Surrogate-model predictions

[estimated HSE] rhombohedral lanthanum aluminum oxide [R-3c], (Ga_O–Se_O) defect complex: binding energy (positive if they attract) (Ga_O(+5) + Se_O(+2) → Ga_O–Se_O(+7)) = -0.51 eV
[ML-predicted r²SCAN] aluminium oxide [C2/m], scandium hopping between interstitial positions, θ-phase, q=+3: migration barrier = 1.07 eV
[ML-predicted r²SCAN] GeO2 [P42/mnm], Pd migration by the interstitial mechanism, rutile, charge +2: migration barrier = 1.03 eV
[surrogate HSE] anatase titanium(IV) oxide [I4_1/amd], (Cl_O–Ti_O) defect complex (remark: shallow levels aren't counted): transition level below conduction band (+7/+5) = 1.45 eV
[estimated HSE] zinc-blende gallium monoarsenide [F-43m], (Al_Ga–Al_Ga) defect complex: binding energy (positive if they attract) (Al_Ga(0) + Al_Ga(0) → Al_Ga–Al_Ga(0)) = -0.04 eV
[estimated HSE] CuAu-type InGaAs2, (In_As–Li_Ga) defect complex, chemically ordered alloy: binding energy (positive if they attract) (between neutral defects) = 1.57 eV
[estimated HSE] SiC [F-43m], Fe migration by the vacancy mechanism, 3C, on Si's site, paired with a vacancy of Si, charge 0: migration barrier = 5.31 eV
[ML-HSE] α-quartz silicon(IV) oxide [P3_221], (Sr_Si–V_O) defect complex (remark: shallow levels aren't counted): transition level above valence band (0/-1) = 4.75 eV
[surrogate HSE] yttrium oxide fluoride [R-3m], titanium hopping between interstitial positions, rhombohedral, q=0: migration barrier = 1.59 eV
[surrogate HSE] hexagonal lanthanum(III) oxide, (C_La–V_O) defect complex: binding energy (positive if they attract) (C_La(-3) + v_O(+1) → C_La–v_O(-2)) = 1.69 eV
[ML-predicted r²SCAN] zinc monoxide [P6_3mc], tellurium hopping between interstitial positions, wurtzite, q=+6: migration barrier = 2.45 eV
[ML-HSE] beta-trisilicon tetranitride [P6_3/m], (C_Si–Mg_Si) defect complex (remark: shallow levels aren't counted): transition level below conduction band (+1/0) = 5.4 eV
[ML-HSE] indium gallium zinc oxide [P2/m], (Sc_In–V_O) defect complex, chemically ordered alloy: binding energy (positive if they attract) (Fermi level at the valence band's top) = -0.02 eV
[surrogate HSE] 3C-gallium monophosphide, (Nb_Ga–Nb_Ga) defect complex (remark: shallow levels aren't counted): transition level above valence band (+3/+2) = 0.03 eV
[ML-HSE] zinc-blende AlAs [F-43m], C on As's site next to Ge on Al's site: binding energy (positive if they attract) (Fermi level at the conduction band's bottom) = 0.48 eV
[ML-HSE] baddeleyite-type hafnium dioxide, (Re_Hf–Si_O) defect complex: binding energy (positive if they attract) (Fermi level at the conduction band's bottom) = 0.38 eV